# Output of a DFT surrogate for materials that may not exist

ML-r2SCAN run on RbBiP2Se6 (R-3) finished: modulus of rigidity (G) = 7 GPa
ML-r2SCAN+rVV10 run on CeHfSc2Bi2Se2O8 (P4/mmm) finished: modulus of rigidity (G) = 55 GPa
ML-r2SCAN+U+rVV10 run on RbBaBiF6 (P3) finished: modulus of rigidity (G) = 26 GPa
ML-r2SCAN run on MnAg12P3 (Pnma) finished: modulus of rigidity (G) = 25 GPa
ML-r2SCAN run on SrNi2SiH (P63mc) finished: modulus of rigidity (G) = 44 GPa
ML-r2SCAN+rVV10 run on ordered ZnTe0.75Se0.25 (Pmm2) finished: modulus of rigidity (G) = 26 GPa
ML-r2SCAN run on Tc4Ti3Ga2 (Pbam) finished: modulus of rigidity (G) = 89 GPa
ML-r2SCAN run on Mg2InNbO6 (R3) finished: modulus of rigidity (G) = 81 GPa
ML-r2SCAN+rVV10 run on PdP2 (Pa-3) finished: modulus of rigidity (G) = 95 GPa
ML-r2SCAN+rVV10 run on AgBeGaO3 (R3m) finished: modulus of rigidity (G) = 66 GPa
ML-r2SCAN+U+rVV10 run on CsAgCuF5 (C2/c) finished: modulus of rigidity (G) = 14 GPa
ML-r2SCAN+rVV10 run on Pd4Ag7Au (P-1) finished: modulus of rigidity (G) = 42 GPa
ML-r2SCAN run on SrPt3V (Cmcm) finished: modulus of rigidity (G) = 48 GPa
ML-r2SCAN run on Sc2Ni3Zn2 (R3m) finished: modulus of rigidity (G) = 42 GPa
ML-r2SCAN run on KYFe2N4 (P3m1) finished: modulus of rigidity (G) = 42 GPa
ML-r2SCAN run on NaSr4Mg7ON7 (P3m1) finished: modulus of rigidity (G) = 68 GPa